ML estimates for materials that may not exist:

When the (010) surface of Ba3Ag2Zn9 in Immm is calculated with ML-DFT-r2SCAN, the specific surface energy is 0.69 J m⁻². We ran ML-DFT-r2SCAN on the (110) surface plane of monoclinic At24As7NS32 in Cm and found that its specific surface energy is 0.08 J m⁻². When the (001) surface of NbBMo4 in C2/m is calculated with ML-DFT-r2SCAN, the specific surface energy is 3.06 J m⁻². We ran ML-HSE06 with spin–orbit coupling on the Ga0.6875Al0.3125P/AlP0.625As0.375 heterojunction, strained to Al0.875Ga0.125As (001) (remark: this method failed a lab check) and found that its CBO (second layer − the first layer) is -0.12 eV. When the Zn0.9375Cd0.0625S0.375Se0.625/In0.125Al0.6875Ga0.1875P heterojunction, strained to GaSb (001) is calculated with ML-HSE06 with spin–orbit coupling (remark: this method failed a lab check), the VBO (first layer − the second layer) is -0.36 eV. When the (001) surface plane of tetragonal Sc7Ta2N11 in P4/mmm is calculated with ML-r2SCAN+rVV10, the electron work function is 4.29 eV. We ran ML-DFT-HSE06 on substitutional Fe on the Mg site (Fe_Mg) in orthorhombic MgSn2O3 in Pnma (remark: further charges may be stable) and found that its acceptor ionization energy (0/-) is 1.63 eV. When tetragonal Ra4PbS5 in I4 is calculated with ML-r2SCAN+rVV10, the K0 is 41.7 GPa. When triclinic Na2TlGdF8 in P-1 is calculated with ML-DFT-r2SCAN, the mh is 8.0 m_0. We ran ML-r2SCAN+U on trigonal Ti6ON in P-31c and found that its plasma frequency ωp is 1.84 eV. When Ni4B3 on top of AlGaN2(0001) is calculated with ML-r2SCAN with HSE06 band edges (remark: this method failed a lab check), the n-type Schottky barrier height is 2.16 eV. We ran ML-r2SCAN with HSE06's shift on amorphous B50Si26Co24 oxide (remark: a learned potential made the glass; this method failed a lab check) and found that its estimated Tauc band gap is 4.90 eV. We ran ML-DFT-r2SCAN on monoclinic Sc4SbAsTe2 in P2/m and found that its plasma frequency ωp is 3.49 eV. When a neutral Hf monovacancy (V_Hf) in orthorhombic HfPtO4 in Cmmm (μ_Hf at the Hf-rich limit) is calculated with ML-DFT-r2SCAN, the energy of formation is 13.98 eV. We ran ML-DFT-HSE06 on tetragonal LiMgRhF6 in P4_2nm and found that its estimated electronic band gap is 4.47 eV. When MgTe4O12 in P1 is calculated with ML-r2SCAN+U, the ΔEf is -1.26 eV atom⁻¹. We ran ML-r2SCAN+rVV10 on hexagonal VB2(10-11) on a monoclinic Co2Al9(001) substrate (remark: this method failed a lab check) and found that its work of interfacial separation is 2.96 J m⁻². We ran ML-DFT-r2SCAN on rhombohedral Ca2Pd2Ge in R3m and found that its estimated electronic band gap is 0.00 eV. When an orthorhombic MoO3(100)/trirutile ZnSb2O6(101) stack is calculated with ML-r2SCAN+rVV10 with HSE06 band edges, the VBO (film − the substrate) is -1.16 eV. When Pd13Al2 in C2/m is calculated with ML-DFT-r2SCAN, the K0 is 179 GPa. When amorphous Si93N7 oxynitride with 76% N is calculated with ML-r2SCAN with HSE06's shift (remark: a learned potential made the glass; this method failed a lab check), the estimated Tauc band gap is 4.70 eV. We ran ML-DFT-r2SCAN on MgSnP2O7 in P-1 (remark: without LO-TO splitting) and found that its highest phonon wavenumber at q = 0 (without LO–TO splitting) is 1201 1/cm. We ran ML-r2SCAN+rVV10 on monoclinic Ba3Ho3SnSb6Pb6 in Cm and found that its K0 is 44.7 GPa. We ran ML-DD-RSH-CAM on N on Se's site in Ag2ZnSiSe4 in I-4 (remark: further charges may be stable) and found that its acceptor ionization energy (0/-) is 0.34 eV.